# Properties predicted by machine learning (not first-principles results)

trigonal Ta₂Mg₂Ca₄O₁₁ (space group No. 164) by ML-r²SCAN => distance to the next conduction band 0.16 eV